Estimates for ideal, clean interfaces

tetragonal Nb5Si3(110) on a hexagonal Pt2B(0001) substrate was studied in estimated r²SCAN+rVV10, where its work per unit area to separate the interface into two free surfaces equals 4.47 J/m^2.
tetragonal Ta2B(101) on an orthorhombic ThS2(001) substrate was studied in estimated r²SCAN+rVV10 (remark: this method failed a lab check: work of separation), where its work per unit area to separate the interface into two free surfaces equals 2.32 J/m^2.
Fm-3m Pt(111) on Cmcm MgTi2O5(001) was studied in estimated r²SCAN+rVV10 (remark: this method failed a lab check: work of separation), where its work per unit area to separate the interface into two free surfaces equals 1.2 J/m^2.
Within estimated r²SCAN+rVV10, Fm-3m TbTe(100) on Pm-3m ScPt(110) is found to have a work per unit area to separate the interface into two free surfaces of 1.32 J/m^2.
cubic NaCl(100) on a cubic LiBr(100) substrate was studied in estimated r²SCAN+rVV10, where its work per unit area to separate the interface into two free surfaces equals 0.45 J/m^2.
Within estimated r²SCAN+rVV10, hexagonal Be(10-11) on a cubic RbAu(110) substrate (remark: this method failed a lab check: work of separation) is found to have a work per unit area to separate the interface into two free surfaces of 1.33 J/m^2.
hexagonal MnAs(10-10) on a cubic BaF2(111) substrate was studied in estimated r²SCAN+rVV10 (remark: this method failed a lab check: work of separation), where its work per unit area to separate the interface into two free surfaces equals 0.45 J/m^2.
rutile RuO2(101) on a zircon-type CaCrO4(110) substrate was studied in estimated r²SCAN+rVV10 (remark: this method failed a lab check: work of separation), where its work per unit area to separate the interface into two free surfaces equals 0.88 J/m^2.
Within estimated r²SCAN+rVV10, C49 ZrSi2(010) on an antiperovskite K3AuO(100) substrate (remark: this method failed a lab check: work of separation) is found to have a work per unit area to separate the interface into two free surfaces of 1.22 J/m^2.
Within estimated r²SCAN+rVV10, tetragonal Ni3P(110) on a rhombohedral LiPb(11-20) substrate is found to have a work per unit area to separate the interface into two free surfaces of 1.64 J/m^2.
Within estimated r²SCAN+rVV10, Pm-3m CuAu3(100) on P6/mmm YGa2(10-11) is found to have a work per unit area to separate the interface into two free surfaces of 2.77 J/m^2.
Within estimated r²SCAN+rVV10, Pm-3m RuAl(110) on Pnma Sr3GeO(100) (remark: this method failed a lab check: work of separation) is found to have a work per unit area to separate the interface into two free surfaces of 1.37 J/m^2.